| Formula | Symmetry | System | Theory | Remark | Result |
|---|---|---|---|---|---|
| LiAgIn2Te4 | I-4 | (110) surface | ML-r²SCAN+rVV10 | - | E$_{vac}$ − E$_{VBM}$ 5.56 eV |
| tetragonal K$_3$Gd$_2$In$_4$Cl$_{12}$ | P4$_2$/mcm | - | ML-r²SCAN | - | formation energy per atom -1.88 eV/atom |
| monoclinic FeReNi$_3$BiO$_{10}$ | Pc | - | ML-r²SCAN+U | - | ħω_p 0.60 eV |
| β-Al$_{0.5}$In$_{0.25}$Ga$_{1.25}$O$_3$/β-(Al$_{0.75}$Ga$_{0.25}$)$_2$O$_3$ on β-AlIn$_{0.25}$Ga$_{0.75}$O$_3$(−201) | - | - | an ML model of a dielectric-dependent hybrid+SOC | this method failed a lab check | E$_v$(β-Al$_{0.5}$In$_{0.25}$Ga$_{1.25}$O$_3$) - E$_v$(β-Al$_{1.5}$Ga$_{0.5}$O$_3$) 0.55 eV |
| amorphous Ge68Mo20Si12 oxide | - | - | ML-r²SCAN | a learned potential made the glass | DC dielectric constant 6.09 |
| (1 1 1)-oriented cubic SrPd$_2$ surface | Fd-3m | - | ML-r²SCAN | - | workfunction 2.47 eV |
| orthorhombic HfNi$_2$Cu$_2$Be | Pmmn | - | ML-r²SCAN | - | bulk resistivity at room temperature 16.0 uOhm cm |
| (0 1 0)-oriented monoclinic PaZnGa$_4$O$_9$ surface | Pc | - | ML-r²SCAN | - | workfunction 4.14 eV |
| melt-quenched amorphous In$_{0.71}$Ga$_{0.2}$Hf$_{0.09}$O$_{1.545}$ | - | - | ML-r²SCAN+rVV10 | a learned potential made the glass | density (d) 6.87 g/cm3 |
| Y2Ta2CuO10 | Pmmm | - | ML-r²SCAN | - | high-frequency dielectric constant 6.98 |
| melt-quenched amorphous B$_{23}$P$_{21}$Si$_6$W$_{50}$ | - | - | ML-r²SCAN | a learned potential made the glass; the modulus is about 15% above a fully relaxed glass's | Young's modulus 225 GPa |
| Cu6Nb2O9 | P-31m | (2-1-12) surface | ML-r²SCAN | - | E$_{vac}$ − E$_{VBM}$ 5.09 eV |
| tetragonal NaLaO$_2$ | I4$_1$/amd | - | ML-r²SCAN+U, with HSE06's ε∞ | - | static k value 21.2 |
| Sc7S8 | Fm-3m | - | ML-r²SCAN | - | ħω_p 4.38 eV |
| tetragonal FeGa | P4/mmm | neutral gallium vacancy (VGa), Ga-rich limit | ML-r²SCAN | - | energy of formation 1.21 eV |
| Fr2HgPtBr6 | I4/mmm | - | ML-r²SCAN+rVV10 | - | compression modulus 20.7 GPa |